ML-r²SCAN predicts that Ca₃Mg₅ (space group #65) has a shear wave velocity of 3.04 km s⁻¹. ML-r²SCAN gives Nb12CoSn3 (space group Pmmm) a N(EF) with SOC of 0.98 per eV per atom. ML-r²SCAN gives KCa2TcN4 (space group Pmn21) a volume of 17.8 Å3/atom. ML-r²SCAN gives ordered LaAl₀.₅Ga₀.₅PdRh (space group #162) (remark: probably metallic, and in good metals electrons carry most of the heat) a minimum lattice thermal conductivity κ_min of 0.563 W/m·K. ML-r²SCAN gives Sc₃AsTe₂ (space group #12) an unscreened Drude plasma energy of 3.10 eV. ML-r2SCAN+rVV10 predicts that C₁₄H₁₄IN₃O₃S (space group #2) has a SOC-corrected formation energy of -0.11 eV atom⁻¹. ML-PBEsol predicts that Hf₂ZrTi₃Al₃BC₂ (space group #8) has a density of states at the Fermi level of 0.464 per eV per atom. ML-r²SCAN gives CaLa₂AsPt₈ (space group #160) a spectral width of the indefinite-permittivity range of 0.000 eV. ML-r²SCAN predicts that dysprosium oxyfluoride (DyOF) (space group #166) (remark: 4f levels left out) has an estimated volume deformation potential of the minimum direct band gap of -1.84 eV. ML-r2SCAN+rVV10 gives strontium chloride (SrCl₂) (space group #58) a vm of 2.17 km s⁻¹. ML-r²SCAN predicts that BaLa₂Sc₄Ga₂ (space group #123) has a vibrational contribution to the free energy at 600 K of -206 meV per atom. ML-r²SCAN gives CuCrF₆ (space group #2) an elastic modulus (E) of 82 GPa. ML-r²SCAN predicts that NdZn₇Pt₁₄Rh₇ (space group #115) (remark: probably metallic, and in good metals electrons carry most of the heat) has a minimum lattice thermal conductivity κ_min of 0.826 W/m·K. ML-r2SCAN+U shifted to the HSE06 gap predicts that TeWS₅ (space group #17) has a birefringence at a wavelength of 589 nm of 0.63. ML-r²SCAN gives Co₃Se₂S₂ (space group #12) an ε2^inter(0.75 eV) of 19.4. ML-r2SCAN+rVV10 predicts that Na4ZnP2 (space group R-3m) (at 300 K) has a median relaxation time of heat-carrying phonons of 6.0 ps.